All results below come from a machine-learned surrogate that estimates what the named method would give; none is a calculation or measurement. Some random noise has been added.

For fluorite CeO2 with B at an interstitial site sitting right next to an interstitial Zn atom, the pair binding energy (energy of the isolated neutral defects minus that of the neutral pair) expected from estimated HSE06 is -0.39 eV.
For bulk 2H-WS2 with S at an interstitial site sitting right next to P on the S sublattice, we find the estimated HSE06 neutral-pair binding energy (positive when the pair is more stable than its separate neutral parts) to be 1.1 eV.
Note that the estimated HSE06 neutral-pair binding energy (positive when the pair is more stable than its separate neutral parts) for an interstitial Mn atom next to substitutional Si on the N site in AlN is about 5.3 eV.
Checked the estimated HSE06 complex binding energy (sum of the two neutral formation energies minus that of the neutral pair) for a pair of adjacent defects in rutile TiO2 comprising substitutional C on the O site and interstitial Nb and got about 3.57 eV.
Going by estimated HSE06, the complex binding energy (sum of the two neutral formation energies minus that of the neutral pair) for an extra Na atom between lattice sites captured by the Cu vacancy in Cu2O (Pn-3m) should be 3.6 eV.
The predicted neutral-pair binding energy for a complex of the Ge_Zr substitutional defect and Bi occupying one O site at nearest-neighbour separation in ZrSiO4, using estimated HSE06, is 3.5 eV.
For the neutral complex binding energy for one Cd atom in place of a host Si atom adjacent to Te substituting for N in Si3N4 (P63/m), the estimated HSE06 value is 6.4 eV.
Property: pair binding energy (neutral charge states, negative if unbound); system: Se at a site normally held by N directly beside C on the N sublattice in GaN; estimated HSE06 value: 2.90 eV.
The estimated HSE06 value of the neutral-state binding energy for CaF2 with a single O interstitial sitting right next to S occupying one F site is 3.03 eV.
Method: estimated HSE06; property: pair binding energy (energy of the isolated neutral defects minus that of the neutral pair); structure: the first-neighbour pair formed by the Ag_Mo substitutional defect and C substituting for S in monolayer MoS2; value: 1.5 eV.
In the estimated HSE06 description of an extra Pd atom between lattice sites in the first coordination shell of Ag on the Ti sublattice in anatase TiO2, the binding energy (drop in energy from two distant neutral defects to one neutral pair) is about 3.9 eV.
At the estimated HSE06 level, the neutral binding energy (referenced to the two isolated neutral defects, positive if pairing is favoured) for the nearest-neighbour pair of the Bi-on-Ga substitution and a vacancy left by a missing Sb atom in GaSb (F-43m) is 3.22 eV.
What does estimated HSE06 give for the binding energy (separated minus paired, all defects neutral) of HfZrO4 (Pc) with a single Be atom replacing Zr sitting right next to a single B atom replacing Zr? 0.29 eV.
In this work, the binding energy (neutral pair relative to its separate neutral parts, positive if bound) for substitutional Cr on the Sr site directly beside the Au_i defect in tetragonal SrTiO3 at the estimated HSE06 level is 4.7 eV.
